Task: estimate the ML-r²SCAN result for Sr2Zr7O16 (space group R-3) (temp. 300 K).
Answer: frequency at 50% cumulative lattice thermal conductivity 72.7 cm^-1